Within ML-r²SCAN with HSE06 band edges, a Li-on-Nb antisite defect in NbLiO3 in R-3, No. 148 (growth conditions giving the lowest defect formation energy) (remark: further charges may be stable) is found to have an E_form (E_F at midgap) of 3.2 eV. Within ML-HSE06, GeGdO3 in R-3, No. 148 is found to have a static dielectric constant ε_0 of 16. Within ML-r²SCAN+rVV10, an isolated Ga impurity in Sb in R-3m, No. 166 is found to have a solution energy relative to the elemental solute of 0.2 eV. Within ML-r²SCAN+rVV10, the (001) surface of AuSe2F in Cmcm is found to have a WF of 5.8 eV. Within ML-r²SCAN, Mg2TeO in I-42d is found to have an electronic part of the relative permittivity at the r²SCAN level of 4.8. The (001) surface of Y15Hf5Sn3Ge3N12 in Cmcm was studied in ML-r²SCAN, where its WF equals 3.6 eV. Pr6Mg23C in I-4 was studied in ML-r²SCAN, where its Drude plasma energy ħΩ_p equals 1.9 eV. Within ML-r²SCAN+rVV10 with HSE06 band edges, monoclinic Nb2O5(001) covered by cubic SrPd2(111) (remark: this method failed a lab check) is found to have a Schottky barrier to the conduction band of 0.3 eV. Within ML-r²SCAN, Ga2Cd3S6 in R3, No. 146 is found to have an electronic part of the relative permittivity at the r²SCAN level of 5.3. Within ML-r²SCAN with hybrid band edges, an a-Hf2O5 gate dielectric on 4H-SiC (remark: a learned potential made the glass; this method failed a lab check) is found to have an electron tunneling barrier of 1.0 eV. Within ML-r²SCAN+D3, germanium-antimony-sulfur glass (17 at.% Ge, 28 at.% Sb and 55 at.% S) (remark: a learned potential made the glass) is found to have a formation energy per atom of -0.2 eV per atom. Within ML-r²SCAN+rVV10, amorphous Ni44Zr30In26 oxide (remark: a learned potential made the glass) is found to have a Young's modulus of 115 GPa.